Estimates, from a fitted model

# ML-estimated heat of formation [eV/at.]
strontium chromium sulfide (SrCr$_2$S$_4$): -1.33
sodium gold iodide (NaAuI$_4$): -0.49
ClBr: -0.12
Na$_8$SiSe$_6$: -1.18
tin phosphide (Sn$_3$P$_4$) [P6$_3$/m]: -0.13
ErNa$_2$ClO$_6$: -1.70
Ge$_2$Br$_5$N: -0.61
Ag$_4$Hg$_3$Te$_3$S$_2$: -0.15